Learned estimates of DFT results for possibly hypothetical materials.

| crystal | space group | method | estimated band-gap energy [eV] |
|---|---|---|---|
| MnAl2Se2S2 | C2, #5 | ML-HSE06+D3 | 3.58 |
| C10H7N3 | Cmce, #64 | ML-hybrid DFT (HSE06) | 3.34 |